β-AlIn₀.₅Ga₀.₅O₃/β-(Al₀.₇₅In₀.₂₅)₂O₃ interface, strained to β-Ga₂O₃ (001)
functional: an ML model of a dielectric-dependent hybrid + spin-orbit coupling
remark: this method failed a lab check
conduction band offset ΔE_c (positive if lower in β-AlIn₀.₅Ga₀.₅O₃): 0.69 eV

β-(In₀.₁₂₅Ga₀.₈₇₅)₂O₃/β-(Al₀.₃₇₅Ga₀.₆₂₅)₂O₃ interface, strained to β-In₀.₅Ga₁.₅O₃ (−201)
functional: an ML model of a dielectric-dependent hybrid + spin-orbit coupling
remark: this method failed a lab check
conduction band offset ΔE_c (positive if lower in β-In₀.₂₅Ga₁.₇₅O₃): 0.50 eV

SrZr₀.₂₅Sn₀.₇₅O₃/KTaO₃ interface, strained to LaScO₃ (001)
functional: an ML model of a dielectric-dependent hybrid + spin-orbit coupling
remark: this method failed a lab check
conduction band offset ΔE_c (positive if lower in SrZr₀.₂₅Sn₀.₇₅O₃): -1.20 eV

CaSnO₃/La₀.₅Bi₀.₅Sc₀.₅In₀.₅O₃ interface, strained to SrZr₀.₇₅Sn₀.₂₅O₃ (001)
functional: an ML model of a dielectric-dependent hybrid + spin-orbit coupling
remark: this method failed a lab check
conduction band offset ΔE_c (positive if lower in CaSnO₃): 1.00 eV

NaTaO3/KTa0.5Sb0.5O3 on Ba0.5Pb0.5TiO3(001)
functional: an ML model of a dielectric-dependent hybrid + spin-orbit coupling
remark: this method failed a lab check
conduction band offset ΔE_c (positive if lower in NaTaO₃): 0.61 eV

PbHfO₃/PbTiO₃ interface, strained to AgTaO₃ (001)
functional: an ML model of a dielectric-dependent hybrid + spin-orbit coupling
remark: this method failed a lab check
conduction band offset ΔE_c (positive if lower in PbHfO₃): -0.54 eV

β-Al0.25Ga1.75O3/β-Al0.5In0.5GaO3 on β-AlIn0.5Ga0.5O3(001)
functional: an ML model of a dielectric-dependent hybrid + spin-orbit coupling
remark: this method failed a lab check
conduction band offset ΔE_c (positive if lower in β-Al₀.₂₅Ga₁.₇₅O₃): -0.15 eV

K₀.₅Na₀.₅NbO₃/PbTiO₃ interface, strained to PbSnO₃ (001)
functional: an ML model of a dielectric-dependent hybrid + spin-orbit coupling
remark: this method failed a lab check
conduction band offset ΔE_c (positive if lower in K₀.₅Na₀.₅NbO₃): 0.31 eV

PbZrO₃/BaZr₀.₅Sn₀.₅O₃ interface, strained to PbHfO₃ (001)
functional: an ML model of a dielectric-dependent hybrid + spin-orbit coupling
remark: this method failed a lab check
conduction band offset ΔE_c (positive if lower in PbZrO₃): 1.89 eV

Ba₀.₅Sr₀.₅HfO₃/PbHfO₃ interface, strained to PbSnO₃ (001)
functional: an ML model of a dielectric-dependent hybrid + spin-orbit coupling
remark: this method failed a lab check
conduction band offset ΔE_c (positive if lower in Ba₀.₅Sr₀.₅HfO₃): -1.37 eV

NaTa₀.₂₅Nb₀.₇₅O₃/KNb₀.₅Sb₀.₅O₃ interface, strained to LaLuO₃ (001)
functional: an ML model of a dielectric-dependent hybrid + spin-orbit coupling
remark: this method failed a lab check
conduction band offset ΔE_c (positive if lower in NaTa₀.₂₅Nb₀.₇₅O₃): 0.42 eV

SrSn₀.₇₅Ge₀.₂₅O₃/KTaO₃ interface, strained to SrZr₀.₂₅Sn₀.₇₅O₃ (001)
functional: an ML model of a dielectric-dependent hybrid + spin-orbit coupling
remark: this method failed a lab check
conduction band offset ΔE_c (positive if lower in SrSn₀.₇₅Ge₀.₂₅O₃): 0.22 eV

BaZrO₃/LaInO₃ interface, strained to AgTa₀.₂₅Nb₀.₇₅O₃ (001)
functional: an ML model of a dielectric-dependent hybrid + spin-orbit coupling
remark: this method failed a lab check
conduction band offset ΔE_c (positive if lower in BaZrO₃): 0.31 eV

PbZr₀.₂₅Sn₀.₇₅O₃/SrZr₀.₂₅Sn₀.₇₅O₃ interface, strained to Sr₀.₅Ca₀.₅Zr₀.₇₅Ti₀.₂₅O₃ (001)
functional: an ML model of a dielectric-dependent hybrid + spin-orbit coupling
remark: this method failed a lab check
conduction band offset ΔE_c (positive if lower in PbZr₀.₂₅Sn₀.₇₅O₃): 0.96 eV

PbTiO₃/SrGeO₃ interface, strained to SrTiO₃ (001)
functional: an ML model of a dielectric-dependent hybrid + spin-orbit coupling
remark: this method failed a lab check
conduction band offset ΔE_c (positive if lower in PbTiO₃): -1.36 eV

NaTaO₃/LaGa₀.₅In₀.₅O₃ interface, strained to LaAl₀.₅In₀.₅O₃ (001)
functional: an ML model of a dielectric-dependent hybrid + spin-orbit coupling
remark: this method failed a lab check
conduction band offset ΔE_c (positive if lower in NaTaO₃): 1.30 eV